1. AgYPtO4 (Imma): ML-r2SCAN hole density of states mass 3.16 m_e